# Approximate values from a learned model for materials that may not exist

the junction between In0.625Al0.375As0.6875Sb0.3125 and AlSb grown on GaSb(001) was studied in ML-HSE06+SOC (remark: this method failed a lab check), where its valence band offset Ev(In0.625Al0.375As0.6875Sb0.3125) − Ev(AlSb) equals -0.08 eV.

The (20-1) surface of MgThZr4N6 (C2/m) was studied in ML-DFT-r2SCAN, where its work function φ equals 2.00 eV.

mercury(II) tungstate (C2/c) was studied in ML-r2SCAN+U, where its formation energy equals -1.66 eV/atom.

Within ML-DFT-r2SCAN, the (11-21) surface of NCu4Y6 (P-6m2) is found to have a γ_surf of 1.17 J/m².

AsMg5Pd4 (P4/mmm) was studied in ML-DFT-r2SCAN, where its unscreened plasma frequency equals 5.72 eV.

amorphous 71.9TiO2–19.8Al2O3–8.4SnO2 (mol%) was studied in ML-r2SCAN+rVV10 (remark: a learned potential made the glass), where its formation energy per atom equals -3.17 eV/atom.

Within ML-DFT-r2SCAN, AgO8ScSe2 (C2/m) is found to have an ε(0) of 9.9.

CaGa/Al2O3, interfacial oxygen 2 nm⁻² was studied in ML-DFT-r2SCAN (remark: a learned potential made the glass; this method failed a lab check), where its metal gate effective work function equals 3.31 eV.

Within ML-DFT-r2SCAN, CHf2Sn2 (P-3m1) is found to have a formation energy of -0.52 eV/atom.

AlAsRh2Zr4 (R-3m) was studied in ML-DFT-r2SCAN, where its unscreened plasma frequency equals 3.12 eV.

A dilute Co solute in Pd (Fm-3m) was studied in ML-DFT-r2SCAN, where its enthalpy of solution from the pure element equals -0.13 eV.

Within ML-DFT-HSE06, Cl on Se's site in Ba5SeS4 (C2/m) (remark: further charges may be stable) is found to have a (+/0) thermodynamic transition level above the valence band edge of 2.97 eV.

amorphous 81SiO2–14.3Al2O3–4.8Sc2O3 (mol%) was studied in ML-DFT-r2SCAN (remark: a learned potential made the glass), where its estimated bandgap energy with band tails included equals 4.46 eV.

amorphous Ti0.55Si0.45O1.556N0.296 was studied in ML-r2SCAN+rVV10 (remark: a learned potential made the glass), where its mass density equals 3.22 g cm⁻³.

amorphous P68Sn19W13 oxide was studied in ML-r2SCAN+rVV10 (remark: a learned potential made the glass), where its tensile modulus equals 56 GPa.

The (11-1) surface of CsBiSiS4 (P21/c) (from the bulk band edges) was studied in ML-r2SCAN+rVV10, where its IP equals 5.57 eV.

Within ML-r2SCAN with HSE06 band edges, a missing oxygen atom in Bi2O21Se6 (P-1) (remark: further charges may be stable) is found to have a (+/0) thermodynamic transition level above the valence band edge of 1.40 eV.

Sr2Ni4SnSb (P4/mmm) was studied in ML-r2SCAN, quasi-harmonic to first order, where its direction-averaged linear expansion coefficient αL(300 K) computed with the r2SCAN functional equals 17.1 ×10⁻⁶ K⁻¹.

Sn at infinite dilution in iridium (Fm-3m) was studied in ML-DFT-r2SCAN, where its enthalpy of solution from the pure element equals 0.57 eV.

Br6NaSrY (P-31c) was studied in ML-r2SCAN+rVV10, where its hole eff. mass equals 2.61 m0.

Within ML-DFT-r2SCAN, disilicon tritelluride (Amm2) is found to have an estimated band gap of 1.43 eV.

AuEu2Si3(001) surface (Fmmm) was studied in ML-DFT-r2SCAN, where its work function φ equals 2.39 eV.

Ge3Pt2(001) surface (Pnma) was studied in ML-DFT-r2SCAN, where its H adsorption energy (r2SCAN) equals -0.23 eV.

Within ML-r2SCAN+rVV10 with HSE06 band edges, Al(001) on LiYF4(112) (scheelite structure) is found to have an electron injection barrier of 3.46 eV.